Estimates, from a fitted model

ML-estimated out-of-plane lattice constant [nm]:
B2GaCr3 (space group #194): 1.16
Yb2PdAl4Ge2 (space group #139): 1.51
EuSnRh (space group #189): 0.454
Fe0.84Mn0.16Pt (space group #123): 0.58
NaCrH2S2O9 (space group #154): 1.38
Ca3B7O13F (space group #161): 0.88
KCu2CdB2Se6F (space group #163): 1.27
Ce2Ga9CoP2 (space group P4/nmm): 1.07
Na2MoSi3SN3 (space group #141): 1.31
Br2.98PtF0.02 (space group #148): 1.45
Y3Cu9(OH)19I8 (space group #148): 1.16
YbGe8Ni4 (space group #139): 1.04
Ti5ErB2 (space group #139): 0.80
Ge2In2Te2Se3 (space group #166): 3.19
Si0.97Ge0.03O2 (space group #136): 0.404
HfV2B4 (space group #139): 0.58